crystal, symmetry, case, method, remark, result
Cu solute in Au at 500 K, -, -, ML-r2SCAN, -, free energy of grain boundary segregation -0.14 eV
AuNi2Zr2, P4/mbm, -, ML-r2SCAN, -, formation energy from the elements -0.53 eV/atom
β-Ga2O3(001) covered by lanthanum dicarbide, -, -, ML-r2SCAN with HSE06 band edges, this method failed a lab check, φBn -0.04 eV
amorphous Te82Nb18 oxide, -, -, ML-r2SCAN, a learned potential made the glass, DC dielectric constant 26.0
Ga solute in Cu at 800 K, -, -, ML-r2SCAN, -, free energy of grain boundary segregation -0.22 eV
CrSi28C3, I-43m, -, ML-HSE06, without LO-TO splitting, ω_max(Γ) 611 cm-1
TiK2As2, Ibam, -, ML-r2SCAN, -, εs 14.4
P15Se70Y15 glass, -, -, ML-r2SCAN+rVV10, a learned potential made the glass, dens. 4.34 g cm⁻³
Mo5Ta3Mg3Y24, I-4, -, ML-r2SCAN, -, formation energy from the elements 0.09 eV/atom
tetragonal Hf2Ge(211) on top of cubic potassium nickel trifluoride (110), -, -, ML-r2SCAN+rVV10 with HSE06 band edges, this method failed a lab check, φBn 1.88 eV
Sr3IrNb4O15, Pc, -, ML-r2SCAN, -, effective hole mass 6.3 m₀
tetragonal Rb2HgO2(110)/orthorhombic calcium metaniobate (100), -, -, ML-r2SCAN+rVV10, this method failed a lab check, work of separation 0.97 J/m^2
2L-Ca2CoO2Br2, -, -, ML-r2SCAN+rVV10, this method failed a lab check, work of separation 0.297 J/m^2
2L-MnS2, -, -, ML-r2SCAN+rVV10, this method failed a lab check, work of separation 0.301 J/m^2
B82Te18 glass, -, -, ML-r2SCAN, a learned potential made the glass; the modulus is about 15% above a fully relaxed glass's, elastic modulus 116 GPa
amorphous Sc48Y34Si18 oxide, -, -, ML-r2SCAN, a learned potential made the glass, energy of formation -3.47 eV/atom
V3Pt on 3C-SiC(110), -, -, ML-r2SCAN with HSE06 band edges, this method failed a lab check, φBn 0.42 eV
silica(100) (P4_12_12)/orthorhombic gadolinium aluminate (001), -, -, ML-r2SCAN+rVV10 with HSE06 band edges, 4f levels left out, valence band lineup (film measured from the substrate) -1.25 eV
Au4LaBa, P6/mmm, -, ML-r2SCAN, -, bulk modulus 63 GPa
Sn2InSb3, Cc, -, ML-r2SCAN, -, bulk modulus 39.6 GPa
LiB5O2N4, P-4m2, -, ML-r2SCAN, -, G 205 GPa
cubic rubidium chloride (100)/cubic strontium titanate (100), -, -, ML-r2SCAN+rVV10 with HSE06 band edges, -, valence band lineup (film measured from the substrate) -0.50 eV
ML hafnium diselenide/platinum(110) interface, -, -, ML-r2SCAN+rVV10 with HSE06 band edges, this method failed a lab check, φBn 0.45 eV
ML α-In2Se3 (tetrahedral indium down)/aluminum(110) interface, -, -, ML-r2SCAN+rVV10 with HSE06 band edges, this method failed a lab check, φBn 0.15 eV
Ga3Fe5Ge2, Cmcm, (131) slab, ML-r2SCAN, -, surface energy γ 1.48 J/m^2
Pd5Ga2Si, I4/mmm, (100) surface, "ML-BEEF-vdW, on RPBE's structures", -, energy of adsorption Ead of hydrogen at the BEEF-vdW level -0.13 eV
amorphous Si61Pb23B16 oxynitride with 56% N, -, -, ML-r2SCAN with HSE06's shift, a learned potential made the glass; this method failed a lab check, predicted Tauc bandgap Eg 3.69 eV
MnSO3·3H2O, P21/c, (011) surface, ML-r2SCAN+U, -, ionization potential (IP) 5.47 eV
Im-3m V(111) on I-42m Cu2ZnGeSe4(103), -, -, ML-r2SCAN+rVV10 with HSE06 band edges, this method failed a lab check, φBn 0.20 eV
WLuO4Cl, P4/nmm, vacant O site, ML-DD-RSH-CAM, further charges may be stable, (+/0) level relative to the valence band maximum 4.51 eV
AgTiS2, R-3m, (10-14) surface, ML-r2SCAN+rVV10, -, vacuum work function 4.64 eV
Ga10NiY3, Pmmm, (100) slab, ML-LDA, -, vacuum work function 4.37 eV